Surrogate-model predictions

Calculations on Si at an Al site beside a Li atom occupying an Al site in α-Al2O3 with ML-predicted HSE06 (remark: shallow levels aren't counted) yield an energy of the +2/+1 transition above the valence band top of 0.41 eV.